Values estimated by a neural network for known or invented materials (not simulated directly):

Crystal	Method	Remark	Electron barrier [eV]
Sc₄C₃(100) contacted by W₂C(010)	ML-r2SCAN+rVV10 with HSE06 band edges	this method failed a lab check	0.73